Estimates, from a fitted model

Columns: ML-estimated energy gap [eV]; ML-estimated heat of formation [eV/atom]; ML-estimated high-frequency dielectric constant; ML-estimated static relative permittivity; ML-estimated total thermal conductivity [W/m·K]
Y1.8Nd0.2S3 = 2.51, -2.4, 6.4, 16.8, 1.66
KB3P2O10 = 7.81, -2.6, 2.38, 5.1, 3.28
thallium triiodide (Pnma) = 1.55, -0.35, 7.1, 12.9, 0.423
NaLaCdSe3 = 2.45, -1.5, 5.9, 13.7, 1.09
Rb2MoBr3H2.4F0.6 = 2.68, -1.2, 3.10, 5.7, 0.71
Cs4NaDyPd6S10 = 1.56, -1.0, 5.9, 11.1, 0.83
TlInAs0.2P1.8Se6 = 1.91, -0.35, 7.5, 16.7, 0.68
Rb2BaAgBiF8 = 3.82, -2.7, 2.59, 14.3, 0.424
CdSbP = 0.91, -0.08, 13.3, 19.5, 2.23
SmCr0.56Fe0.44O3 = 1.92, -3.0, 5.1, 23.3, 3.66
K2SiAg2S4 = 3.10, -0.9, 4.52, 9.4, 0.55
BeAg2GeS4 = 2.89, -0.53, 6.0, 8.6, 0.83
NaNbS2O7 = 3.52, -1.9, 3.33, 12.4, 2.00
GeP2S6 = 2.78, -0.33, 5.2, 8.1, 2.84
TbAl6Se8 = 2.00, -1.1, 6.7, 12.4, 2.82
K2PtS3 = 1.68, -0.9, 5.1, 8.2, 1.80
Hf2SN2 = 3.14, -2.0, 7.4, 19.6, 11.2
Rb2RuF6 = 2.22, -2.6, 2.32, 6.6, 1.27
Ba0.6Ca2.4AsN = 1.44, -1.2, 7.5, 24.6, 1.97
I41/amd Eu0.005O4PRh0.0119Sc0.1871Y0.796 = 6.17, -3.4, 3.04, 8.1, 8.0
Cd0.14Zn0.86Se = 2.46, -0.8, 6.0, 9.2, 4.14
CuAl0.7Ga0.3Te2 = 1.68, -0.43, 8.2, 10.2, 3.70
CsK2N = 1.00, 0.08, 5.2, 11.9, 1.20
Sr3P0.85As0.15O5F = 5.96, -3.3, 2.76, 10.8, 1.41